These calculated values have been blurred a little, so none is exact

Crystal	Space group	System	Theory	Remark	Result
bixbyite In2O3	-	complex of a Zr_In substitution and a vacancy on the O site	approximate HSE06	-	binding energy of the pair in charge state +1 -0.21 eV
monoclinic HfO2	P21/c	first-neighbour pair formed by a single N atom replacing O and one Sr atom in place of a host Hf atom	approximate HSE06	the host may rearrange around N_O(+3); the host may rearrange around Sr_Hf(0)	binding energy (positive if they attract) (N_O(+3) + Sr_Hf(0) → N_O–Sr_Hf(+3)) 2.96 eV
silicon	-	Au_Si-Ge_Si complex	approximate HSE06	-	defect-pair binding energy for Au_Si(-1) + Ge_Si(0) → Au_Si–Ge_Si(-1) -0.1 eV
monoclinic ZrO2	-	Ga atom occupying a Zr site next to Ge at a Zr site	approximate HSE06	-	binding energy (positive if they attract) (Fermi level at mid-gap) 0.36 eV
cubic BN	-	nearest-neighbour configuration of C occupying one B site and substitutional C on the B site	approximate HSE06	some electrons of C_B–C_B(-4) may be the host's own; C_B–C_B(-4) may not be converged	equilibrium binding energy at the conduction band's bottom 0.63 eV
wurtzite GaN	P63mc	S_N-Zn_Ga pair	approximate HSE06	-	complex binding energy for total charge 0 1.02 eV
sapphire (Al2O3)	-	Ge-on-Al substitution paired with substitutional C on the Al site at nearest-neighbour distance	approximate HSE06	C_Al–Ge_Al(-6) has rearranged away from the named sites; some electrons of C_Al–Ge_Al(-6) may be the host's own; C_Al–Ge_Al(-6) may not be converged; the host may rearrange around C_Al(-3); some electrons of Ge_Al(-3) may be the host's own	binding energy (positive if they attract) (C_Al(-3) + Ge_Al(-3) → C_Al–Ge_Al(-6)) 1.85 eV
rock-salt MgO	-	vacancy of Mg next to a vacancy of O	approximate HSE06	-	binding energy for v_Mg(-2) + v_O(+2) → v_Mg–v_O(0) 2.48 eV